- Co7 Cr18 In7 S48 (R3m), indium on the chromium site, growth conditions most conducive to defect formation: ML-r2SCAN with HSE06 band edges (remark: further charges may be stable) E_form (EF at midgap) 0.64 eV